A fitted model's guesses (not simulated directly):

Cu₃LaTcYO₈ [Amm2, No. 38] by ML-r2SCAN+U and HSE06 => total infrared intensity 12479 km/mol
Tb5As2O10Cl [C2/m] by ML-DFT (r2SCAN) => total infrared intensity 12701 km/mol
Sr₅Tm₈Ni₄O₂₁ [I4/m, No. 87] by ML-DFT (r2SCAN) => total infrared intensity 27252 km/mol
Ca₂AcCuS₄ [Cmc2₁, No. 36] by ML-r2SCAN and HSE06 => total infrared intensity 3162 km/mol